| crystal | functional | remark | work of separation [J m⁻²] |
|---|---|---|---|
| film of AgMg (110) on rock salt-type CaO (001) | ML-r2SCAN+rVV10 | this method failed a lab check | 0.71 |